Surrogate-model predictions

Au (111) bonded to LiAlO2 (100) (γ-LiAlO2 type) by surrogate r2SCAN+rVV10 (remark: this method failed a lab check: a work of adhesion's change between two substrates) -> work of separation 0.52 J m-2
AuSn4 (010) [Ccce] on Na3OCl (100) [Pm-3m] by surrogate r2SCAN+rVV10 (remark: this method failed a lab check: work of separation) -> work of separation 1.01 J m-2
Pnma PdSi(011) on Fm-3m SrO(100) by surrogate r2SCAN+rVV10 (remark: this method failed a lab check: work of separation) -> work of separation 1.49 J m-2
MoO2 (010) [P21/c] on DyH2 (111) [Fm-3m] by surrogate r2SCAN+rVV10 -> work of separation 2.75 J m-2
Ag2F (01-11) [P-3m1] on RbLuSe2 (10-14) [R-3m] by surrogate r2SCAN+rVV10 (remark: this method failed a lab check: work of separation) -> work of separation 0.94 J m-2
Cu (100) [Fm-3m] on YIr2 (111) [Fd-3m] by surrogate r2SCAN+rVV10 -> work of separation 3.08 J m-2
Pd2B (010) [Pnnm] on Y2BiO2 (001) [I4/mmm] by surrogate r2SCAN+rVV10 -> work of separation 2.7 J m-2
P21/c Pd7Se2(001) on F-43m GaAs(110) by surrogate r2SCAN+rVV10 (remark: this method failed a lab check: work of separation) -> work of separation 1.56 J m-2
P63/mmc Nb2GaC(10-10) on I-42d AgGaTe2(101) by surrogate r2SCAN+rVV10 (remark: this method failed a lab check: work of separation) -> work of separation 1.13 J m-2
BaZnOS (110) [Cmcm] on Pd3P2S8 (0001) [P-3m1] by surrogate r2SCAN+rVV10 -> work of separation 0.26 J m-2
Mn5Ge3 (10-10) [P63/mcm] on Lu2O3 (110) [Ia-3] by surrogate r2SCAN+rVV10 (remark: this method failed a lab check: work of separation) -> work of separation 1.32 J m-2
Pt (111) bonded to SiO2 (100) (rutile structure) by surrogate r2SCAN+rVV10 (remark: this method failed a lab check: a work of adhesion's change between two substrates) -> work of separation 0.4 J m-2
FePd (001) [P4/mmm] on Pd4S (100) [P-421c] by surrogate r2SCAN+rVV10 -> work of separation 4.5 J m-2
CoSi (100) [P213] on BaZnOS (010) [Cmcm] by surrogate r2SCAN+rVV10 (remark: this method failed a lab check: work of separation) -> work of separation 0.85 J m-2
Imm2 Cu2SnTe3(010) on Im-3m Ta(100) by surrogate r2SCAN+rVV10 -> work of separation 2.89 J m-2
ThOS (001) [P4/nmm] on SrP (10-10) [P-62m] by surrogate r2SCAN+rVV10 -> work of separation 0.87 J m-2